A fitted model's guesses for real and hypothetical materials (not first-principles results).

Crystal, Theory, Remark, Density ρ [g/cm^3]
amorphous Zr54Ba46 oxynitride with 80% N, ML-r²SCAN+rVV10, a learned potential made the glass, 5.3
amorphous Zn33Ga28Si25Hf14 oxide, ML-r²SCAN+rVV10, a learned potential made the glass, 5.2
"a-Co-B-Sc (35 at.% B and 20 at.% Sc, balance Co)", ML-DFT-r2SCAN, a learned potential made the glass, 6.0
"a-Ta-P-B (19 at.% P and 13 at.% B, balance Ta)", ML-DFT-r2SCAN, a learned potential made the glass, 13.9